{"compound": "Cs6TlGaSb4P3", "space_group": "#2", "method": "ML-DFT (r2SCAN)", "average electron effective mass [m₀]": 1.58}
{"compound": "K3NaLa2V3InO14", "space_group": "#2", "method": "ML-DFT (r2SCAN)", "average electron effective mass [m₀]": 10.4}
{"compound": "LaTiSiSbO8", "space_group": "I222", "method": "ML-DFT (r2SCAN)", "average electron effective mass [m₀]": 3.6}
{"compound": "Ca15Mg15Ni2O32", "space_group": "#166", "method": "ML-r²SCAN+U", "average electron effective mass [m₀]": 12.4}
{"compound": "CH3EuO7S", "space_group": "#216", "method": "ML-r²SCAN+rVV10", "average electron effective mass [m₀]": 16.9}
{"compound": "C18H20CuN2O4", "space_group": "#2", "method": "ML-r²SCAN+rVV10", "average electron effective mass [m₀]": 22.1}
{"compound": "FeSF", "space_group": "P63mc", "method": "ML-DFT (r2SCAN)", "average electron effective mass [m₀]": 5.1}
{"compound": "AgZnMg2F8", "space_group": "#14", "method": "ML-r²SCAN+U", "average electron effective mass [m₀]": 14.5}
{"compound": "LiCo2VO6", "space_group": "#36", "method": "ML-DFT (r2SCAN)", "average electron effective mass [m₀]": 4.0}
{"compound": "SrBa3SnN4", "space_group": "#8", "method": "ML-DFT (r2SCAN)", "average electron effective mass [m₀]": 0.40}
{"compound": "CsCe2Co2F11", "space_group": "#44", "method": "ML-r²SCAN+U", "average electron effective mass [m₀]": 28}
{"compound": "YPO4", "space_group": "#14", "method": "ML-DFT (r2SCAN)", "average electron effective mass [m₀]": 2.09}